These calculated values have been blurred a little, so none is exact

Formula	Symmetry	Case	Method	Result
monoclinic gallia	-	In_Ga-Li_i	approximate hybrid DFT (HSE06)	association energy for In_Ga⁰ + Li_i⁺¹ → (In_Ga–Li_i)⁺¹ (positive means attraction) 0.36 eV
beta-trisilicon tetranitride	-	V_N-H_i	approximate hybrid DFT (HSE06)	association energy for V_N⁻² + H_i⁻¹ → (V_N–H_i)⁻³ (positive means attraction) 0.57 eV
alpha-quartz silicon dioxide	P3_221, trigonal	Mg_Si-S_O	approximate hybrid DFT (HSE06)	association energy for Fermi level at the conduction band minimum (positive means attraction) 0.67 eV
cubic indium sesquioxide	-	Ga_In-H_i	approximate hybrid DFT (HSE06)	association energy for neutral pair from neutral constituents (positive means attraction) -0.18 eV
HfO2	Pca21	Al on Hf's site next to Y on Hf's site	approximate hybrid DFT (HSE06)	association energy for Al_Hf⁰ + Y_Hf⁰ → (Al_Hf–Y_Hf)⁰ (positive means attraction) 1.67 eV
GaN (gallium(III) nitride)	-	Cd_Ga-Be_i	approximate hybrid DFT (HSE06)	association energy for Fermi level in the middle of the gap (positive means attraction) 1.61 eV